Estimates from a network trained on simulations for known or invented materials.

Calculations on monolayer SnSe2 on As(0001) with ML-r²SCAN+rVV10 with HSE06 band edges (remark: this method failed a lab check) yield an n-type Schottky barrier height of 0.13 eV. With ML-r²SCAN+rVV10 with HSE06 band edges, we obtain for the TaN(100)–monolayer PdS2 interface (remark: this method failed a lab check) an n-type Schottky barrier height of 0.97 eV. Calculations on the VTe2–monolayer phosphorene interface with ML-r²SCAN+rVV10 with HSE06 band edges (remark: this method failed a lab check) yield an n-type Schottky barrier height of 0.96 eV. Calculations on the TiSe2–monolayer BiOI interface with ML-r²SCAN+rVV10 with HSE06 band edges (remark: this method failed a lab check) yield an n-type Schottky barrier height of 0.63 eV. With ML-r²SCAN+rVV10 with HSE06 band edges, we obtain for monolayer WSSe (S side down) on Cu3Au(111) (remark: this method failed a lab check) an n-type Schottky barrier height of 0.47 eV. With ML-r²SCAN+rVV10 with HSE06 band edges, we obtain for the Tl(0001)–monolayer GaS interface (remark: this method failed a lab check) an n-type Schottky barrier height of 0.32 eV. Calculations on the Pd(100)–monolayer α-In2Se3 (tetrahedral In down) interface with ML-r²SCAN+rVV10 with HSE06 band edges (remark: this method failed a lab check) yield an n-type Schottky barrier height of 0.42 eV. Calculations on the Sb(01-12)–monolayer ZrSe3 interface with ML-r²SCAN+rVV10 with HSE06 band edges (remark: this method failed a lab check) yield an n-type Schottky barrier height of 0.42 eV. Calculations on the Nb(110)–monolayer PdS2 interface with ML-r²SCAN+rVV10 with HSE06 band edges (remark: this method failed a lab check) yield an n-type Schottky barrier height of 1.27 eV. Calculations on monolayer MoSe2 on TiSe2 with ML-r²SCAN+rVV10 with HSE06 band edges (remark: this method failed a lab check) yield an n-type Schottky barrier height of 1.54 eV. Calculations on the Au(100)–monolayer GeS interface with ML-r²SCAN+rVV10 with HSE06 band edges (remark: this method failed a lab check) yield an n-type Schottky barrier height of 1.09 eV. Calculations on the HfN(100)–monolayer PdSe2 interface with ML-r²SCAN+rVV10 with HSE06 band edges (remark: this method failed a lab check) yield an n-type Schottky barrier height of 1.00 eV.